ML-r2SCAN shifted to the HSE06 gap gives LaYTi2O7 (P-1) a photovoltaic efficiency limit of a 0.5 μm film from direct optical transitions of 0.0 %.

ML-r²SCAN predicts that Cu3Ni4P4Pt6 (P-3m1) has a N(E<sub>F</sub>) with SOC of 0.376 per eV per atom.

ML-r2SCAN+rVV10 with HSE06 band edges predicts that a S<sub>Ge</sub> center in Ag<sub>2</sub>CdGeS<sub>4</sub> (No. 121) (remark: further charges may be stable) has a trap depth E<sub>c</sub> − E<sub>t</sub> (0/+) of 0.92 eV.

ML-HSE06+SOC gives the Cd<sub>0.25</sub>Mg<sub>0.75</sub>S/Ge heterojunction (substrate: Ge(001)) a predicted band gap E<sub>g</sub> of Cd<sub>0.25</sub>Mg<sub>0.75</sub>S of 3.66 eV.

ML-r2SCAN+U predicts that Ba<sub>4</sub>Mg<sub>5</sub>Mn<sub>8</sub>TiO<sub>27</sub> (No. 160) has a magnetic energy difference ΔE = E<sub>other</sub> − E<sub>FM</sub> (lowest-energy other order) of -10 meV per magnetic atom.

ML-r²SCAN gives Cu<sub>3</sub>AgIn (No. 12) a ρ of 9.3 g/cm^3.

ML-r2SCAN+rVV10 predicts that Pnma CuSbS<sub>2</sub>(001) covered by P6<sub>3</sub>/mmc Mg(10-11) has a d<sub>min</sub> (film–substrate) of 2.41 Å.

ML-r2SCAN+rVV10 predicts that Tl2ZnSnS4 (I-42m) has a hole effective mass m<sub>h</sub>* in the (001) plane of 0.45 m_0.

an ML model of an independent-particle absorption spectrum (r2SCAN+rVV10, shifted to HSE06's gap) gives Sc2SnS5 (Pbam) a birefringence (λ = 589 nm) of 0.242.

ML-r²SCAN predicts that TiAu<sub>2</sub>Al<sub>5</sub> (No. 139) has an interband part of Im ε(ω) at a photon energy of 1 eV of 32.6.

ML-r2SCAN+SOC gives Rb<sub>2</sub>CaCeS<sub>4</sub> (No. 74) a valence-band spin-splitting coefficient α of 0.0000 eV Å.

ML-r²SCAN predicts that Sr<sub>3</sub>MgGe<sub>2</sub> (No. 72) has an elastic stiffness constant C<sub>12</sub> of 20 GPa.